Neural-network predictions for materials that may not exist (not first-principles results).

ML-HSE06 with spin–orbit coupling run on Al0.6875In0.3125As/AlSb0.3125As0.6875 heterostructure grown on In0.75Al0.25As(001) (remark: this method failed a lab check) finished: conduction-band offset (AlAs0.6875Sb0.3125 minus In0.3125Al0.6875As) = 0.03 eV